# Approximate values from a learned model

With ML-r²SCAN, we obtain for SrYSi3 (Cmcm) a predicted band-gap energy of 0.00 eV.